Machine-learning estimates, not calculations

| Formula | Symmetry | Case | Theory | Remark | Result |
|---|---|---|---|---|---|
| beta-Si3N4 | P63/m | O on N's site next to interstitial K | surrogate HSE | - | binding energy (positive if they attract) (O_N(-1) + K_i(-1) → O_N–K_i(-2)) 2.34 eV |
| Si-I | - | Cl at an interstitial site next to a substitutional Au atom | estimated HSE | shallow levels aren't counted | transition level above valence band (+1/0) 0.28 eV |
| rhombohedral perovskite LaAlO3 | - | vacant Al site next to a Ge-on-Al substitution | surrogate HSE | shallow levels aren't counted | transition level below conduction band (+2/+1) 4.73 eV |
| 2H-WSe2 | P6_3/mmc, No. 194 | Re-on-W substitution next to a Cd-on-W substitution | ML-HSE | shallow levels aren't counted | transition level below conduction band (+1/0) 1.43 eV |
| monoclinic Ga2O3 | - | F-on-O substitution next to an As-on-O substitution | estimated HSE | shallow levels aren't counted | transition level below conduction band (+2/+1) 2.14 eV |
| zinc-blende GaP | - | O at an interstitial site next to a vacant P site | ML-estimated HSE | shallow levels aren't counted | transition level above valence band (+1/-1) 1.23 eV |
| alpha-quartz GeO2 | - | I-on-O substitution next to a C-on-O substitution | surrogate HSE | shallow levels aren't counted | transition level above valence band (0/-1) 3.78 eV |
| monoclinic ordered Hf0.5Zr0.5O2 | Pc, No. 7 | Ta-on-Hf substitution next to an As-on-O substitution, ordered alloy phase | ML-estimated HSE | - | binding energy (positive if they attract) (As_O(+7) + Ta_Hf(+1) → As_O–Ta_Hf(+8)) -0.61 eV |